Machine-learning estimates, not calculations

monoclinic HfO2, nearest-neighbor pair of a N atom at an interstitial site and Fe replacing a Hf atom by ML-predicted HSE06 (remark: shallow levels aren't counted) -> transition level above valence band (0/-1) 2.74 eV